Neural-network predictions for possibly hypothetical materials (not simulated directly)

When GeMgO6Te in P321, #150 is calculated with ML-r²SCAN+U (remark: without LO-TO splitting), the highest zone-center phonon frequency is 781 cm⁻¹.

When the MgAu (111) [Pm-3m]/ZrO2 (001) [P4_2/nmc] interface is calculated with ML-r²SCAN+rVV10 with HSE06 band edges (remark: this method failed a lab check), the electron barrier is 0.78 eV.

When Si0.28125Ge0.71875/Si0.34375Ge0.65625 on Si0.5Ge0.5(110) is calculated with ML-HSE06 with spin–orbit coupling (remark: this method failed a lab check), the hole barrier from the first layer into the second is 0.07 eV.

When BaGaPdPt in R3m, #160 is calculated with ML-DFT-r2SCAN, the plasma frequency is 4.52 eV.

When glassy Si0.914C0.086:H (19 at.% H, 2.540 g/cc) is calculated with ML-DFT-r2SCAN (remark: a learned potential made the glass), the static dielectric constant is 17.3.

We ran ML-r²SCAN+rVV10 on a HfW2 (111) [Fd-3m]/Al (111) [Fm-3m] junction (remark: this method failed a lab check) and found that its work of separation is 4.74 J/m².

We ran ML-r²SCAN+rVV10 on BaCaEuSe3 in Cmcm, #63 and found that its mean electron effective mass is 0.53 electron masses.

When Nb18Sb4Ta3TiV6 in Cmme, #67 is calculated with ML-DFT-r2SCAN, the plasma frequency is 2.63 eV.